ML-r2SCAN+rVV10 gives a-Te66Ga34 (remark: a learned potential made the glass) a formation energy of -0.22 eV/atom.
ML-r2SCAN+rVV10 gives a-SiO2–SnO2–Ga2O3–In2O3 (39 mol% SiO2, 39 mol% SnO2, 15.2 mol% Ga2O3, 6.7 mol% In2O3) (remark: a learned potential made the glass) a formation energy of -2.17 eV/atom.
ML-r2SCAN+rVV10 gives a-ZnO-Ga2O3-In2O3 (21.8 mol% Ga2O3 and 14.3 mol% In2O3, balance ZnO) (remark: a learned potential made the glass) a formation energy of -1.75 eV/atom.
ML-r²SCAN predicts that amorphous Ni56Si19W25 (remark: a learned potential made the glass) has a formation energy of -0.10 eV/atom.
ML-r2SCAN+rVV10 gives a-Se70As22Zr8 (remark: a learned potential made the glass) a formation energy of -0.19 eV/atom.
ML-r2SCAN+rVV10 gives a-C4H9N26Si61 (2.765 g/cm3) (remark: a learned potential made the glass) a formation energy of -0.28 eV/atom.
ML-r2SCAN+rVV10 gives a-ZnO–WO3–Al2O3 (63.5 mol% ZnO, 32.3 mol% WO3, 4.2 mol% Al2O3) (remark: a learned potential made the glass) a formation energy of -2.02 eV/atom.
ML-r2SCAN+rVV10 gives a-C39H31Ta18N12 (2.982 g/cm3) (remark: a learned potential made the glass) a formation energy of 0.09 eV/atom.
ML-r²SCAN gives amorphous Fe66B22Si12 (remark: a learned potential made the glass) a formation energy of -0.05 eV/atom.
ML-r2SCAN+rVV10 gives amorphous Fe53Zn41Si6 oxide (remark: a learned potential made the glass) a formation energy of -1.93 eV/atom.
ML-r2SCAN+rVV10 predicts that a-Zr0.44Si0.41Ca0.12Y0.03O1.43N0.29 (remark: a learned potential made the glass) has a formation energy of -3.00 eV/atom.
ML-r²SCAN predicts that amorphous Fe64Ge18Ti18 (remark: a learned potential made the glass) has a formation energy of -0.06 eV/atom.
ML-r²SCAN gives a-B53Fe37Al10 (remark: a learned potential made the glass) a formation energy of -0.01 eV/atom.
ML-r2SCAN+rVV10 predicts that amorphous Hf61Al20Zr11Ta8 oxynitride with 32% N (remark: a learned potential made the glass) has a formation energy of -2.91 eV/atom.
ML-r2SCAN+rVV10 gives amorphous Sn40Ti28Se24Ga8 oxide (remark: a learned potential made the glass) a formation energy of -2.07 eV/atom.
ML-r2SCAN+rVV10 predicts that a-Al0.47Si0.32Hf0.21O1.28N0.32 (remark: a learned potential made the glass) has a formation energy of -2.80 eV/atom.
ML-r2SCAN+rVV10 predicts that amorphous In77Ag15Hf8 oxide (remark: a learned potential made the glass) has a formation energy of -1.86 eV/atom.
ML-r²SCAN gives amorphous Cr59Zn32Nb9 (remark: a learned potential made the glass) a formation energy of 0.33 eV/atom.
ML-r2SCAN+rVV10 gives amorphous Si58Al22Sr20 oxynitride with 23% N (remark: a learned potential made the glass) a formation energy of -2.66 eV/atom.
ML-r2SCAN+rVV10 predicts that amorphous Co58B30Al12 oxynitride with 68% N (remark: a learned potential made the glass) has a formation energy of -0.91 eV/atom.
ML-r²SCAN predicts that Co60Al17Si13Zr10 metallic glass (remark: a learned potential made the glass) has a formation energy of -0.22 eV/atom.
ML-r2SCAN+rVV10 predicts that Hf48Al47C5 metallic glass (2.861 g/cm3) (remark: a learned potential made the glass) has a formation energy of 0.02 eV/atom.
ML-r2SCAN+rVV10 predicts that a-SiO2–HfO2–La2O3 (60.7 mol% SiO2, 27 mol% HfO2, 12.4 mol% La2O3) (remark: a learned potential made the glass) has a formation energy of -3.34 eV/atom.
ML-r2SCAN+rVV10 predicts that amorphous Si45Zr43Ca12 oxide (remark: a learned potential made the glass) has a formation energy of -3.31 eV/atom.